According to ML-r²SCAN, RhPtNi₂Fe₄Ti₃ (space group P6₃/mmc) has a plasma energy ħω_p of 2.5 eV.
At the ML-r²SCAN level, AlCo₄Y (space group Cmmm) shows a plasma energy ħω_p of 4.0 eV.